Neural-network predictions for real and hypothetical materials (not calculations)

Q: What does ML-r2SCAN+rVV10 give for triclinic Cs₄BiSbBr₈Cl₄ (P1̄)?
A: The estimated direct gap Eg^dir is 1.13 eV.

Q: What does ML-r2SCAN meta-GGA give for triclinic CdAl₃BaSb₅ (cadmium aluminum barium antimonide) (P1)?
A: The estimated direct gap Eg^dir is 0.87 eV.

Task: estimate the ML-HSE06 hybrid DFT result for orthorhombic MgMo₂O₄ (magnesium molybdenum oxide) (Pnma).
Answer: estimated direct gap Eg^dir 2.63 eV

Q: What does ML-HSE06 hybrid DFT give for orthorhombic ZnFeTe₂ (zinc iron telluride) (Imm2)?
A: The estimated direct gap Eg^dir is 2.08 eV.